About these data: all values are estimated by a machine-learned model of the named method and are neither calculated nor measured. Some random noise has been added.

ML-predicted r2SCAN+rVV10 | Fe(110) deposited over a sheet density of 6.5e14 B atoms per cm² on NiGe(011) (MnP structure) (remark: this method has passed no lab check, and failed one on pairs that react) | relaxed separation energy per unit area | 3.1 J/m²
The relaxed interfacial work of separation that ML-predicted r2SCAN+rVV10 assigns to the Ni(001)/rutile-type TiO2(110) boundary decorated with 0.69 ML of Al (remark: this method failed a lab check: a work of adhesion's change between two substrates) is about 2.3 J/m2.
ML-predicted r2SCAN+rVV10 puts the relaxed adhesion energy (work per area to split the interface, minimized over which surface keeps the impurity) for a film of Ru(0001) on tugarinovite-type MoO2(-101) with a sheet density of 7.4e14 C atoms per cm² at the interface (remark: this method has passed no lab check, and failed one on pairs that react) at 1.8 J/m².
The ML-predicted r2SCAN functional places the work of separation (relaxed, with the impurity staying on whichever surface gives the lower energy) for a layer of Ru(0001) on a substrate of rock salt-type MgO(110) with Zr at 7.2 atoms per nm² sandwiched between them (remark: not checked against measurements) at 2.70 J/m2.
For reference, the ML-predicted r2SCAN relaxed adhesion energy (work per area to split the interface, minimized over which surface keeps the impurity) for LaPO4(010) (monazite structure) covered first with Al at a dose of 1.4e15 cm^-2 and then with Sb(0001) (remark: not checked against measurements) is 0.5 J/m².
